Estimates from a network trained on simulations:

crystal & symmetry & case & method & remark & result \\
\hline
junction between Zn$_{0.8125}$Cd$_{0.1875}$Se and In$_{0.625}$Ga$_{0.375}$P grown on GaP(001) & - & - & ML-HSE06 with spin–orbit coupling & this method failed a lab check & conduction band step from Zn$_{0.8125}$Cd$_{0.1875}$Se to In$_{0.625}$Ga$_{0.375}$P 0.03 eV \\
Mg$_6$Sc$_4$Si$_3$Ge$_3$O$_{24}$ & #2 & - & ML-DD-r2SCANH & - & predicted band gap 7.67 eV \\
Sr$_8$Ag$_2$Zn & #150 & - & ML-r2SCAN & - & bulk elastic modulus 16.6 GPa \\
CuAgAu2S8 & P2/c & - & ML-HSE06 & - & predicted band gap 0.85 eV \\
CaUO4 & R-3m & (01-12) surface & ML-r2SCAN+rVV10 & - & valence band maximum below the vacuum level 6.94 eV \\
P-4m2 AlGaAs2(100) [zincblende (110)] on Fd-3m ZnAl2O4(110) & - & - & ML-r2SCAN+rVV10 & this method failed a lab check & W$_{sep}$ 1.61 J/m2 \\
Hf$_2$Te$_3$Ca & #166 & Ca_Te + Te_Ca antisite pair, charge: 0 & ML-r2SCAN & - & formation energy of a pair of neighbouring anti-site defects 5.02 eV \\
PbSnO3/Sr0.5Pb0.5Sn0.75Ge0.25O3 on SrTiO3(001) & - & - & an ML model of a dielectric-dependent hybrid with spin–orbit coupling & this method failed a lab check & conduction band step from PbSnO$_3$ to Sr$_{0.5}$Pb$_{0.5}$Sn$_{0.75}$Ge$_{0.25}$O$_3$ -0.27 eV \\
N$_3$La on Al$_2$O$_3$ & - & - & ML-r2SCAN & a learned potential made the glass & ideal work of separation with unrelaxed surfaces 1.67 J/m2 \\
Cs$_3$KSr$_2$Cu$_2$ & #164 & - & ML-r2SCAN & - & bulk elastic modulus 8.0 GPa \\
B1 LiF(100)/hexagonal MoTe$_2$(0001) interface & - & - & ML-r2SCAN+rVV10 with HSE06 band edges & - & valence band step from MoTe$_2$ to LiF -4.39 eV \\
AgCuHgSnTe$_4$ & #82 & hydrogen at an interstitial site (H$_{i}$) & an ML model of the study of a defect (r2SCAN, against HSE06's band edges) & further charges may be stable & defect formation energy for a midgap Fermi level, minimized over the allowed atomic chemical potentials 1.42 eV \\
a-Zr–Si–O (17.3 at.% Zr, 16 at.% Si and 66.7 at.% O) & - & - & ML-r2SCAN+rVV10 & a learned potential made the glass & ρ 3.86 g/cm3 \\
Ra$_2$CoNbO$_6$ & #22 & niobium antisite on the cobalt site (NbCo), in the growth limit that most favours this defect & ML-r2SCAN with HSE06 band edges & further charges may be stable & ΔH$_f$ (E$_F$ = E$_{VBM}$ + E$_g$/2) -0.13 eV \\
Bi & #166 & calcium dissolved at low concentration & ML-r2SCAN+rVV10 & - & heat of solution ΔH$_{sol}$ from the pure element -0.98 eV \\
ZrO$_2$ & #14 & substitutional niobium on the zirconium site (NbZr) & ML-r2SCAN & further charges may be stable & transition level ε(1+/0) measured from the VBM 3.68 eV \\